Estimated by a model fitted to DFT

4H-SiC (space group P63mc), Cl on C's site next to interstitial Si | estimated HSE06 | binding energy of the pair in charge state +1: 3.39 eV
monoclinic ZrO2, 1NN complex of substitutional N on the O site with one Li atom in place of a host Zr atom | ML-estimated HSE06 | fixed-charge binding energy (q = -4): -0.89 eV
wurtzite AlN, substitutional Fe on the Al site in the first coordination shell of substitutional Hf on the Al site | ML-estimated HSE06 | binding energy associated with Fe_Al(0) + Hf_Al(+1) → Fe_Al–Hf_Al(+1): 0.09 eV
α-quartz SiO2, H at an interstitial site paired with Cu at an interstitial site at nearest-neighbour distance | ML-predicted HSE06 | binding energy with pair and constituents neutral: 4.11 eV
monoclinic HfO2 (space group P21/c), interstitial Li next to interstitial vanadium (V, which isn't a vacancy) | surrogate HSE06 | pairing energy (energy cost of separating the pair) for neutral pair from neutral constituents: 1.1 eV
bulk hexagonal BN, C at a N site next to Nb on the B site | surrogate HSE06 | binding energy (positive if they attract) (C_N(0) + Nb_B(+1) → C_N–Nb_B(+1)): 2.75 eV
quartz-type GeO2, Ta at a site normally held by Ge and the In-on-Ge substitution on neighbouring sites | ML-predicted HSE06 | binding energy (positive if they attract) (In_Ge(-1) + Ta_Ge(+1) → In_Ge–Ta_Ge(0)): 0.86 eV
alpha-GaN, Be_i-Mn_i complex | ML-predicted HSE06 | reaction energy gain for Be_i(+2) + Mn_i(+2) → Be_i–Mn_i(+4): -1.38 eV
diamond cubic Si (space group Fd-3m), interstitial Ni and an interstitial C atom side by side | ML-estimated HSE06 | complex binding energy for total charge +1: 0.73 eV
zinc-blende SiGe, single K interstitial with the V_Ge defect as its nearest neighbour, an ordered alloy | estimated HSE06 | binding energy of the neutral pair: 1.72 eV
anatase TiO2 (space group I41/amd), Si_O substitutional defect directly beside Hf occupying one Ti site | surrogate HSE06 | binding energy of the 0 complex: -0.09 eV
sapphire (Al2O3), Ti substituting for Al directly beside one Cr atom in an interstitial position | ML-predicted HSE06 | pair binding energy at total charge +2: -0.03 eV
beta-Si3N4 (space group P63/m), substitutional P on the Si site next to an interstitial Na atom | ML-estimated HSE06 | binding energy for all-neutral constituents: 3.48 eV
fluorite CeO2, one Hf atom in place of a host Ce atom next to the Si_Ce substitutional defect | estimated HSE06 | binding energy, neutral complex from neutral partners: 0.29 eV
crystalline InGaZnO4, with Ga and Zn ordered in rows, Al on Ga's site next to Ca on Ga's site | ML-estimated HSE06 | binding energy of the complex formed via Al_Ga(0) + Ca_Ga(+1) → Al_Ga–Ca_Ga(+1): 0.09 eV
wurtzite BeO, complex of a P atom occupying an O site and a Zr_Be substitution | estimated HSE06 | binding energy (positive if they attract) (Fermi level at the valence band's top): -2.32 eV